Approximate values from a learned model for known or invented materials (not first-principles results):

ML-r2SCAN gives a-ZrH (atomic ratio Zr:H = 70:30) (remark: a learned potential made the glass) an energy of formation ΔE_f of -0.3 eV atom⁻¹. ML-r²SCAN+rVV10 gives a-PbAlOx (Pb:Al = 81:19) (remark: a learned potential made the glass) an energy of formation ΔE_f of -1.6 eV atom⁻¹. ML-r²SCAN+rVV10 predicts that a-NaPOx (Na:P = 56:44) (remark: a learned potential made the glass) has an energy of formation ΔE_f of -2.4 eV atom⁻¹. ML-r2SCAN gives Mg–Fe–Y amorphous alloy (79 at.% Mg, 11 at.% Fe and 10 at.% Y) (remark: a learned potential made the glass) an energy of formation ΔE_f of 0.1 eV atom⁻¹.